According to ML-DFT (r2SCAN), CdMn2SnP4 (space group R-3m) has an elastic modulus of 84 GPa.

According to ML-r2SCAN+rVV10 shifted to the HSE06 gap, C8H8Cl4N4Be (space group Cmcm) has an Abbe no. of 22.4.

At the ML-DFT (r2SCAN) level, Li2AgAsS4 (space group I-42m) shows an electron effective mass along the c axis of 0.73 m₀.

At the ML-DFT (r2SCAN) level, Ta2NbZn (space group P4/mmm) shows a largest principal value of ω_p of 5.40 eV.